Estimated by a model fitted to DFT

monoclinic HfO2, Na interstitial complexed with Hf-site W by ML-HSE06 -> E_b (isolated defects minus complex) for W_Hf⁺ + Na_i⁺ ⇌ (W_Hf-Na_i)²⁺ -0.04 eV